Approximate values from a learned model for real and hypothetical materials (not first-principles results)

We ran ML-r²SCAN+rVV10 with HSE06 band edges on Pnma GeSe(100) on F-43m BAs(110) and found that its E_v(GeSe) - E_v(BAs) is -0.27 eV. We ran ML-r²SCAN+rVV10 with HSE06 band edges on Fd-3m Gd2Sn2O7(110) on P42/m PdS(101) (remark: 4f levels left out) and found that its E_v(Gd2Sn2O7) - E_v(PdS) is -1.62 eV. When P4/nmm PrOBr(001) on P2/c MgWO4(010) is calculated with ML-r²SCAN+rVV10 with HSE06 band edges (remark: 4f levels left out), the E_v(PrOBr) - E_v(MgWO4) is 0.01 eV. We ran ML-r²SCAN+rVV10 with HSE06 band edges on Pn-3m Ag2O(110) on Fdd2 Ag2O3(110) and found that its E_v(Ag2O) - E_v(Ag2O3) is 0.74 eV. We ran ML-r²SCAN+rVV10 with HSE06 band edges on Cs2PtC2(10-10) on top of CaF2(110) and found that its E_v(Cs2PtC2) - E_v(CaF2) is 5.86 eV. When Bi4Si3O12(110) on top of CuGaSe2(110) is calculated with ML-r²SCAN+rVV10 with HSE06 band edges, the E_v(Bi4Si3O12) - E_v(CuGaSe2) is -2.32 eV. When tetragonal ZrO2(100) on top of PbZrO3(100) is calculated with ML-r²SCAN+rVV10 with HSE06 band edges, the E_v(ZrO2) - E_v(PbZrO3) is -1.71 eV. We ran ML-r²SCAN+rVV10 with HSE06 band edges on Pb2ZrTiO6(110) [perovskite (100)] on top of Si(110) and found that its E_v(Pb2ZrTiO6) - E_v(Si) is -2.24 eV. We ran ML-r²SCAN+rVV10 with HSE06 band edges on KMgH3(100) on top of SiS2(110), lattice match 2 and found that its E_v(KMgH3) - E_v(SiS2) is 2.54 eV. We ran ML-r²SCAN+rVV10 with HSE06 band edges on Na2S5(110) on top of rhombohedral Al2O3(0001) and found that its E_v(Na2S5) - E_v(Al2O3) is 1.91 eV. We ran ML-r²SCAN+rVV10 with HSE06 band edges on AgGaS2(101) on top of Sr4P2O(001) and found that its E_v(AgGaS2) - E_v(Sr4P2O) is -0.93 eV. When rhombohedral InSe(0001) on top of CoAl2O4(110), lattice match 2 is calculated with ML-r²SCAN+rVV10 with HSE06 band edges, the E_v(InSe) - E_v(CoAl2O4) is 1.29 eV. When Ba2HfS4(110) on top of MgB4(001) is calculated with ML-r²SCAN+rVV10 with HSE06 band edges, the E_v(Ba2HfS4) - E_v(MgB4) is -2.07 eV. When SrCl2(111) on top of BP(110) is calculated with ML-r²SCAN+rVV10 with HSE06 band edges, the E_v(SrCl2) - E_v(BP) is -2.79 eV. When BaSiN2(010) on top of PbTe(110) is calculated with ML-r²SCAN+rVV10 with HSE06 band edges, the E_v(BaSiN2) - E_v(PbTe) is 0.45 eV. We ran ML-r²SCAN+rVV10 with HSE06 band edges on F-43m GaSb(111)A on P-3m1 Ag2BaS2(0001) and found that its E_v(GaSb) - E_v(Ag2BaS2) is 1.54 eV. We ran ML-r²SCAN+rVV10 with HSE06 band edges on PbS(100) on top of CaF2(111) and found that its E_v(PbS) - E_v(CaF2) is 5.22 eV. When RbN3(112) on top of tetragonal BaTiO3(100) is calculated with ML-r²SCAN+rVV10 with HSE06 band edges, the E_v(RbN3) - E_v(BaTiO3) is 0.24 eV. When Pm-3m Ca3PN(110) on R3m GeTe(11-20) is calculated with ML-r²SCAN+rVV10 with HSE06 band edges, the E_v(Ca3PN) - E_v(GeTe) is 0.27 eV. We ran ML-r²SCAN+rVV10 with HSE06 band edges on ScAl3N4(010) [wurtzite (11-20)] on top of hexagonal BN(0001) and found that its E_v(ScAl3N4) - E_v(BN) is 0.55 eV. We ran ML-r²SCAN+rVV10 with HSE06 band edges on Pbam Bi2Al4O9(100) on I-42d ZnSnP2(100) and found that its E_v(Bi2Al4O9) - E_v(ZnSnP2) is -1.69 eV. We ran ML-r²SCAN+rVV10 with HSE06 band edges on Li3PO4(100) on top of SrF2(111) and found that its E_v(Li3PO4) - E_v(SrF2) is 2.06 eV. When P213 FeSi(100) on P-1 HfZrO4(001) [baddeleyite (001)] is calculated with ML-r²SCAN+rVV10 with HSE06 band edges, the E_v(FeSi) - E_v(HfZrO4) is 3.01 eV. We ran ML-r²SCAN+rVV10 with HSE06 band edges on InP(110) on top of PbCl2(100), lattice match 2 and found that its E_v(InP) - E_v(PbCl2) is 2.09 eV. When HfSiO4(110) on top of RbNdS2(10-14) is calculated with ML-r²SCAN+rVV10 with HSE06 band edges (remark: 4f levels left out), the E_v(HfSiO4) - E_v(RbNdS2) is -3.18 eV. When C2/c Bi2Se3O10(11-1) on P63mc InN(11-20) is calculated with ML-r²SCAN+rVV10 with HSE06 band edges, the E_v(Bi2Se3O10) - E_v(InN) is -1.59 eV. We ran ML-r²SCAN+rVV10 with HSE06 band edges on RbCaF3(100) on top of SnO2(110) and found that its E_v(RbCaF3) - E_v(SnO2) is -2.04 eV. When SrSb2O6(10-12) on top of MgAs4(100), lattice match 2 is calculated with ML-r²SCAN+rVV10 with HSE06 band edges, the E_v(SrSb2O6) - E_v(MgAs4) is -3.69 eV. When AlGaN2(010) [wurtzite (10-10)] on top of AlF3(10-14) is calculated with ML-r²SCAN+rVV10 with HSE06 band edges, the E_v(AlGaN2) - E_v(AlF3) is 4.46 eV. When Pb2ZrTiO6(100) [perovskite (110)] on top of orthorhombic SrZrO3(010) is calculated with ML-r²SCAN+rVV10 with HSE06 band edges, the E_v(Pb2ZrTiO6) - E_v(SrZrO3) is 1.15 eV. When R-3m MgAl2Se4(0001) on F-43m BeS(100) is calculated with ML-r²SCAN+rVV10 with HSE06 band edges, the E_v(MgAl2Se4) - E_v(BeS) is 0.18 eV. We ran ML-r²SCAN+rVV10 with HSE06 band edges on K2SO4(001) on top of InP(110) and found that its E_v(K2SO4) - E_v(InP) is -2.61 eV.